Machine-learning estimates for real and hypothetical materials.

* Cs$_2$Mo$_2$O$_7$ (caesium dimolybdate) in P$\bar{1}$: ML-r2SCAN meta-GGA predicted volume deformation potential of the minimum direct band gap -0.05 eV
* CaLaZn$_2$Ga$_4$Sn in Cmcm: ML-r2SCAN meta-GGA longitudinal wave velocity 4.15 km/s
* La$_2$Si$_2$O$_7$ (lanthanum disilicate) in Fd$\bar{3}$m: ML-r2SCAN meta-GGA effective mass of the hole polaron 4.0 m0
* titanium tantalum molybdenum boride Ti$_3$Ta$_2$MoB$_4$ in Amm2: ML-r2SCAN meta-GGA single-crystal elastic constant C33 437 GPa
* hexagonal Hf(10$\bar{1}$0)/monoclinic SrBi$_2$O$_4$(100): ML-r²SCAN+rVV10 shortest interfacial contact distance 1.95 Å
* thallium scandium protactinium sulfide Tl$_3$Sc$_3$PaS$_8$ in R$\bar{3}$m: ML-r²SCAN+rVV10 cohesive energy E$_c$ 5.08 eV/atom
* Ba$_3$Li$_2$Zn$_6$PtF$_{24}$ in P$\bar{1}$: ML-r2SCAN meta-GGA energy offset between the first and second valence bands 0.022 eV
* lithium nickel uranium oxide Li$_4$NiUO$_6$ in P2: ML-r²SCAN+U largest magnetic moment from the spin density integrated over an atomic sphere 1.70 Bohr magnetons